Estimates for ideal, clean interfaces

With surrogate r2SCAN+rVV10, we obtain for a film of monoclinic Cu2SiSe3(010) on cubic SrTiO3(110) a work of separation of 1.33 J/m².
Calculations on I4/mmm TiGa3(001) on Fm-3m Pt(110) with surrogate r2SCAN+rVV10 yield a work of separation of 4.97 J/m².
Calculations on a film of cubic Sc3InN(100) on trigonal Ti2O(0001) with surrogate r2SCAN+rVV10 yield a work of separation of 3.09 J/m².
Calculations on a film of orthorhombic Cr3C2(100) on hexagonal Hf3Al3C5(0001) with surrogate r2SCAN+rVV10 yield a work of separation of 3.55 J/m².
With surrogate r2SCAN+rVV10, we obtain for a film of cubic Cu(110) on cubic LaMg(110) a work of separation of 2.74 J/m².
Calculations on a film of cubic YPd3(110) on cubic Li(110) with surrogate r2SCAN+rVV10 yield a work of separation of 2.59 J/m².
Calculations on Fm-3m Pd(110) on P-3m1 Sc2C(01-11) with surrogate r2SCAN+rVV10 yield a work of separation of 3.72 J/m².
With surrogate r2SCAN+rVV10, we obtain for a film of orthorhombic FeB(210) on hexagonal MoN(10-10) a work of separation of 3.26 J/m².
Calculations on a film of hexagonal Nb2AlC(0001) on cubic Ir(110) with surrogate r2SCAN+rVV10 yield a work of separation of 6.62 J/m².
Calculations on a film of monoclinic CaAl4O7(100) on rhombohedral Ba3Nb2O8(0001) with surrogate r2SCAN+rVV10 yield a work of separation of 1.07 J/m².
Calculations on a film of orthorhombic Mo2C(010) on hexagonal Ru7B3(10-10) with surrogate r2SCAN+rVV10 yield a work of separation of 4.88 J/m².
Calculations on a film of cubic VTc(111) on cubic CaF2(111) with surrogate r2SCAN+rVV10 (remark: this method failed a lab check: work of separation) yield a work of separation of 0.74 J/m².
Calculations on a film of cubic LuRh2(111) on cubic PdCu3(100) with surrogate r2SCAN+rVV10 yield a work of separation of 3.7 J/m².
With surrogate r2SCAN+rVV10, we obtain for a film of cubic VN(100) on tetragonal Gd2BiO2(103) a work of separation of 1.49 J/m².
Calculations on Pm-3m BaSnO3(110) on I4mm BaSrTi2O6(100) [perovskite (110)] with surrogate r2SCAN+rVV10 yield a work of separation of 3.15 J/m².
Calculations on a film of tetragonal Sr4As2O(001) on cubic SrCl2(110) with surrogate r2SCAN+rVV10 yield a work of separation of 0.76 J/m².
With surrogate r2SCAN+rVV10, we obtain for a film of orthorhombic Mo2C(101) on hexagonal Mo2GaC(0001) a work of separation of 4.92 J/m².
Calculations on a film of cubic ScAl3(110) on tetragonal BaZrN2(001) with surrogate r2SCAN+rVV10 (remark: this method failed a lab check: work of separation) yield a work of separation of 0.83 J/m².
Calculations on a film of cubic PrMg2(110) on tetragonal InGaSb2(100) [zincblende (110)] with surrogate r2SCAN+rVV10 (remark: this method failed a lab check: work of separation) yield a work of separation of 1.94 J/m².
With surrogate r2SCAN+rVV10, we obtain for a film of cubic LaRu2(110) on cubic Dy2O3(110) (remark: this method failed a lab check: work of separation) a work of separation of 2.07 J/m².
With surrogate r2SCAN+rVV10, we obtain for a film of tetragonal Pa(110) on cubic NbN(100) a work of separation of 3.08 J/m².
Calculations on a film of cubic Al(100) on rhombohedral Ni3S2(01-12) with surrogate r2SCAN+rVV10 yield a work of separation of 2.94 J/m².
Calculations on Mg(0001) on W2C(101) (ζ-Fe2N structure) with surrogate r2SCAN+rVV10 (remark: this method has passed no lab check, and failed one on pairs that react) yield a work of separation of 2.66 J/m².
Calculations on a film of cubic Ag(100) on rhombohedral LaAlO3(01-12) with surrogate r2SCAN+rVV10 (remark: this method failed a lab check: work of separation) yield a work of separation of 0.85 J/m².
With surrogate r2SCAN+rVV10, we obtain for W(110) on Sn-ended CaSnO3(010) (orthorhombic perovskite structure) (remark: this method failed a lab check: a work of adhesion's change between two substrates) a work of separation of 3.15 J/m².
With surrogate r2SCAN+rVV10, we obtain for a film of tetragonal Fe2B(001) on cubic LiTl(110) a work of separation of 2.13 J/m².
Calculations on a film of tetragonal FeNi(101) on trigonal Ho2O2Se(0001) with surrogate r2SCAN+rVV10 (remark: this method failed a lab check: work of separation) yield a work of separation of 1.7 J/m².
With surrogate r2SCAN+rVV10, we obtain for a film of tetragonal IrO2(100) on cubic NdPt2(110) a work of separation of 3.87 J/m².
With surrogate r2SCAN+rVV10, we obtain for a film of orthorhombic Si2N2O(110) on hexagonal AlN(0001)A a work of separation of 2.47 J/m².
With surrogate r2SCAN+rVV10, we obtain for a film of orthorhombic Nb5B6(010) on tetragonal Ca4Sb2O(001) (remark: this method failed a lab check: work of separation) a work of separation of 2.01 J/m².
Calculations on a film of tetragonal Ta3B2(100) on orthorhombic BaAu2P4(001) with surrogate r2SCAN+rVV10 (remark: this method failed a lab check: work of separation) yield a work of separation of 3.41 J/m².
With surrogate r2SCAN+rVV10, we obtain for a film of hexagonal ScB2(11-20) on cubic LaN(100) (remark: this method failed a lab check: work of separation) a work of separation of 1.43 J/m².